Machine-learning estimates, not calculations

Within ML-predicted HSE, a pair made of Li in an interstitial position and N in an interstitial position in monoclinic gallium sesquioxide is found to have a binding energy (Liᵢ (q = +1) + Nᵢ (q = -1) → (Liᵢ–Nᵢ) (q = 0), > 0 is attractive) of 1.05 eV.